# Properties predicted by machine learning for possibly hypothetical materials (not first-principles results)

[ML-r²SCAN+rVV10] VCa3S4(001) surface [I4/mmm, No. 139]: ionisation energy = 3.54 eV
[ML-r²SCAN] Ga3Ru2Ta10 [Pnnm, No. 58], neutral missing Ga atom, under gallium-rich conditions: defect formation enthalpy ΔHf = 3.35 eV
[ML-r²SCAN with HSE06 band edges] InPS4 [I-4, No. 82], H interstitial, at the defect's most favorable μ limit (remark: further charges may be stable): ΔHf (EF = E_VBM + Eg/2) = 1.44 eV
[ML-r²SCAN] Zn3O9Te2 [Cmcm, No. 63]: valence-band hole effective mass = 2.37 m_0
[ML-r²SCAN and HSE06] CrAg3O4F [P-43m, No. 215]: high-frequency relative permittivity = 4.50
[ML-r²SCAN+rVV10] Co16H18F2N2Pd [Cm, No. 8]: predicted electronic band gap = 0.00 eV
[an ML model of a dielectric-dependent hybrid + SOC] β-Al1.5Ga0.5O3/β-Al0.25In0.25Ga1.5O3 on β-Al0.5In0.25Ga1.25O3(010) (remark: this method failed a lab check): Ev(β-Al1.5Ga0.5O3) - Ev(β-Al0.25In0.25Ga1.5O3) = -0.15 eV
[ML-r²SCAN+rVV10 with HSE06 band edges] VNi3(101) contact on trigonal Pr2O3(0001) (remark: this method failed a lab check; 4f levels left out): n-type Schottky barrier = 1.31 eV
[ML-r²SCAN+rVV10 with HSE06 band edges] Be(10-10) contact on CdO(100) (remark: this method failed a lab check): n-type Schottky barrier = -1.01 eV
[ML-r²SCAN+rVV10] F-43m BP(111)B on Cmc21 Bi2GeO5(100) (remark: this method failed a lab check): work of interfacial separation = 2.65 J/m²
[ML-r²SCAN] Cu2Ni(105) surface [I4/mmm, No. 139]: electron work function = 4.69 eV
[ML-r²SCAN] Ga2DyCa [Pnma, No. 62], gallium–dysprosium anti-site defect pair, charge: 0: site-exchange energy for two neighboring atoms = 2.73 eV
[ML-r²SCAN] Pt3Ru3ZnTa2Zr [P1, No. 1]: predicted electronic band gap = 0.00 eV
[ML-r²SCAN] non-crystalline Si21.7Y8.2La5.7O64.3 (remark: a learned potential made the glass): form. energy = -3.26 eV per atom
[ML-r²SCAN] amorphous Co51B29Ti9Zr11 (remark: a learned potential made the glass): density = 7.32 g/cm3
[ML-r²SCAN] IrThB3C [Pbam, No. 55]: shear modulus of elasticity = 140 GPa
[ML-r²SCAN with hybrid band edges] a-Sc0.6Nd0.4O1.5/monolayer WS2 gate stack (remark: a learned potential made the glass; this method failed a lab check; 4f levels left out): CBO (barrier for electrons) = 3.05 eV
[ML-HSE06] CrNaK2F6 [Fm-3m, No. 225]: high-frequency relative permittivity = 2.06
[ML-r²SCAN] MgZnGe2 [P4/nmm], (110) surface: electron work function = 4.07 eV
[ML-r²SCAN+rVV10] Fe3Sn2O5(OH)4 bilayer (space group No. 185) (remark: this method failed a lab check): interlayer separation energy = 0.493 J/m²
[ML-HSE06 + SOC] In0.5Ga0.5As0.9375Sb0.0625/GaAs0.6875P0.3125 heterojunction, coherently strained to (001)-oriented InP (remark: this method failed a lab check): Ec(GaAs0.6875P0.3125) - Ec(In0.5Ga0.5As0.9375Sb0.0625) = 0.37 eV
[ML-r²SCAN] ZrCr2–β-Ga2O3(001) interface: specific interfacial energy = -2.11 J/m²
[ML-r²SCAN] NbSi2–InAlAs2(110) interface: specific interfacial energy = 1.51 J/m²
[ML-r²SCAN with HSE06's shift] amorphous Ni59Si41 oxide (remark: a learned potential made the glass; this method failed a lab check): predicted Tauc gap energy ET = 4.68 eV
[an ML model of a dielectric-dependent hybrid + SOC] KTaO3/LaAl0.5Y0.5O3 heterojunction, coherently strained to (001)-oriented BaSn0.75Ge0.25O3 (remark: this method failed a lab check): Ev(KTaO3) - Ev(LaAl0.5Y0.5O3) = 0.06 eV
[ML-r²SCAN] ZnGdTeAsO3(10-1) surface [C2/c, No. 15], from the bulk band edges: ionisation energy = 5.26 eV
[ML-HSE06] Ru2O3(OF)2 [C2/m]: predicted electronic band gap = 0.22 eV
[ML-r²SCAN] InKGe2O6 [C2/c, No. 15]: predicted electronic band gap = 3.24 eV
[ML-r²SCAN+rVV10] interface between RuAl(110) and Ta2C(01−11) (anti-CdI2 type) (remark: this method failed a lab check): work of separation (WoS) = 4.21 J/m²
[ML-r²SCAN+rVV10] non-crystalline Al25Si7.7Ta4.1O63.2 (remark: a learned potential made the glass): density = 3.70 g/cm3
[ML-r²SCAN] HgMgGe2AsP3 [P1, No. 1]: r2SCAN electronic dielectric constant = 11.1
[an ML model of a dielectric-dependent hybrid + SOC] K0.5Na0.5Ta0.5Sb0.5O3/KTa0.75Nb0.25O3 on SrTiO3(001) (remark: this method failed a lab check): Ev(K0.5Na0.5Ta0.5Sb0.5O3) - Ev(KTa0.75Nb0.25O3) = -0.45 eV